Zr3FeNiCuAl3 (Immm) was studied in ML-DFT-r2SCAN, where its bulk modulus K equals 132 GPa.

Within ML-r2SCAN+rVV10, SrBeP (P4/nmm) is found to have a bulk modulus K of 49.1 GPa.